ML estimates for known or invented materials (not simulated directly):

Pd7PtGa2Al2 (space group Pm), (101) surface | ML-r2SCAN+rVV10 | surface energy: 1.88 J/m²
rubidium manganese bromide Rb3Mn2Br7 (space group I4/mmm), (1 1 0) face | ML-DFT-r2SCAN | surface energy: 0.18 J/m²
In2C2O4(1 0 0) (space group Pbam) | ML-DFT-r2SCAN | surface energy: 0.21 J/m²
intermetallic SnAu5(0001) (space group P-3m1) | ML-r2SCAN+rVV10 | surface energy: 0.94 J/m²
Sc2TiMn3Fe3Si6(1 0 -2) (space group C2) | ML-DFT-r2SCAN | surface energy: 1.92 J/m²
scandium aluminum gallium germanide Sc4Al2GaGe (space group P4/mmm), (3 1 2) face | ML-DFT-r2SCAN | surface energy: 1.30 J/m²
Nb3TeI7(0001) (space group R3m) | ML-r2SCAN+rVV10 | surface energy: 0.18 J/m²
Ir2SiO3(1 0 0) (space group P2_12_12_1) | ML-DFT-r2SCAN | surface energy: 1.17 J/m²
neodymium silver antimonide NdAgSb3 (space group I4mm), (1 0 0) face | ML-DFT-r2SCAN | surface energy: 0.46 J/m²
calcium yttrium oxide CaY2O4 (space group Cmcm), (0 1 1) face | ML-DFT-r2SCAN | surface energy: 1.15 J/m²
cesium copper telluride CsCuTe (space group C2/m), (1 1 -1) face | ML-r2SCAN+rVV10 | surface energy: 0.26 J/m²
SiAs2Se5 (space group P-1), (2-11) surface | ML-DFT-PBEsol | surface energy: 0.13 J/m²